Machine-learning estimates, not calculations

When a Pm-3m TbMg(100)/P63/mmc Co(0001) stack is calculated with surrogate r2SCAN+rVV10, the interfacial work of separation is 3.3 J/m2.

We ran surrogate r2SCAN+rVV10 on a Fm-3m Cu(110)/F-43m ZnS(111)A stack (remark: this method failed a lab check: work of separation) and found that its interfacial work of separation is 1.39 J/m2.

When an I4/mcm Fe2B(001)/R-3m CaCN2(01-12) stack is calculated with surrogate r2SCAN+rVV10 (remark: this method failed a lab check: work of separation), the interfacial work of separation is 0.93 J/m2.

When a R-3m Bi(0001)/P-3m1 La2O3(0001) stack is calculated with surrogate r2SCAN+rVV10 (remark: this method failed a lab check: work of separation), the interfacial work of separation is 0.34 J/m2.

We ran surrogate r2SCAN+rVV10 on Fm-3m Na2S(110) on I-42d AgInS2(110) and found that its interfacial work of separation is 0.75 J/m2.

We ran surrogate r2SCAN+rVV10 on R-3m HgIn(10-14) on F-43m SiC(110) (remark: this method failed a lab check: work of separation) and found that its interfacial work of separation is 1.66 J/m2.

When a Pm-3m FeRh(110)/P4/mbm RbAlF4(001) stack is calculated with surrogate r2SCAN+rVV10 (remark: this method failed a lab check: work of separation), the interfacial work of separation is 0.19 J/m2.

When a Fm-3m Pt(100)/Fddd Ag2SO4(011) stack is calculated with surrogate r2SCAN+rVV10 (remark: this method failed a lab check: work of separation), the interfacial work of separation is 1.28 J/m2.

When a Pm-3m MgAu(100)/Pbam Bi2Al4O9(100) stack is calculated with surrogate r2SCAN+rVV10 (remark: this method failed a lab check: work of separation), the interfacial work of separation is 0.4 J/m2.

When a Fm-3m LaSe(100)/P63/mmc AlTi4N3(0001) stack is calculated with surrogate r2SCAN+rVV10, the interfacial work of separation is 2.07 J/m2.

When an I4/mmm Ba4As2O(001)/I4/mmm Ba2ZrS4(001) stack is calculated with surrogate r2SCAN+rVV10, the interfacial work of separation is 0.95 J/m2.

When Pm-3m Ti3AlC(100) on I4/mcm Zr2Si(001) is calculated with surrogate r2SCAN+rVV10, the interfacial work of separation is 3.8 J/m2.

When La(111) on top of Ti-terminated Ti5Si3(0001) (Mn5Si3 structure) is calculated with surrogate r2SCAN+rVV10 (remark: this method has passed no lab check, and failed one on pairs that react), the interfacial work of separation is 2.47 J/m2.

We ran surrogate r2SCAN+rVV10 on a P-62m Pt2Ge(10-10)/Pnma Co2Si(100) stack and found that its interfacial work of separation is 4.44 J/m2.

When an I4/mcm Ir3Si(110)/P63/mmc Ru(10-11) stack is calculated with surrogate r2SCAN+rVV10, the interfacial work of separation is 5.77 J/m2.

We ran surrogate r2SCAN+rVV10 on a Cmcm ZrSi2(010)/P4/mbm Nb3Si2(110) stack and found that its interfacial work of separation is 4.19 J/m2.